Surrogate-model predictions

ML-r2SCAN+rVV10 gives a film of P6₃/mmc MnSb(101̄0) on Cmcm CaTi₂O₄(010) a work of separation of 1.2 J/m².

ML-r2SCAN+rVV10 gives a film of F4̄3m GaAs(111)B on Fm3̄m K₂O(111) a work of separation of 1.38 J/m².

ML-r2SCAN+rVV10 gives a film of Pm3̄m ThTe(110) on I4/mmm Sm₂O₂Te(101) (remark: this method failed a lab check: work of separation) a work of separation of 1.39 J/m².

ML-r2SCAN+rVV10 predicts that a film of I4/mcm CuAl₂(110) on P6/mmm YCo₅(0001) has a work of separation of 4.67 J/m².